Neural-network predictions for possibly hypothetical materials (not calculations):

Formula  Space group  Method  Remark  Result
CuGa2VN4  P-1  ML-DFT-HSE06  -  estimated E_gap 1.8 eV
amorphous Sb0.36S0.34Te0.3  -  ML-r²SCAN+rVV10  a learned potential made the glass  E 20 GPa
La3As4(011) surface  P2/c  ML-r²SCAN+rVV10  -  E_surf 0.9 J/m^2
amorphous H0.54Fe0.46 (ρ = 1.923 g/cm³)  -  ML-DFT-r2SCAN  a learned potential made the glass  static relative permittivity 11
Pm-3n Mo3Si(100) on I4/m Ga2Te5(121)  -  ML-r²SCAN+rVV10 with HSE06 band edges  this method failed a lab check  n-type Schottky barrier 0.8 eV
amorphous Se0.76Ge0.19Zn0.05  -  ML-r²SCAN+rVV10  a learned potential made the glass  density ρ 4.2 g/cm³
ZnCoTiP3O12  R3c  ML-r²SCAN+U  -  estimated E_gap 1.7 eV
amorphous Fe63B22Y15  -  ML-DFT-r2SCAN  a learned potential made the glass; the modulus is about 15% above a fully relaxed glass's  E 119 GPa
La0.5Bi0.5Al0.5Sc0.5O3/AgTaO3 on SrTiO3(001)  -  an ML model of a dielectric-dependent hybrid+SOC  this method failed a lab check  valence band offset ΔE_v (positive if lower in AgTaO3) 0.1 eV
cubic strontium oxide (100)/hexagonal aluminum nitride (11-20) interface  -  ML-r²SCAN+rVV10 with HSE06 band edges  -  valence band offset ΔE_v (positive if lower in AlN) -1.4 eV
Ca6Ni9Mo2As12Ru5  R-3m  ML-DFT-r2SCAN  -  average linear thermal expansion coefficient at 300 K 11 ppm/K
TiSc3B7  Cmcm  ML-DFT-r2SCAN  -  shear modulus G 190 GPa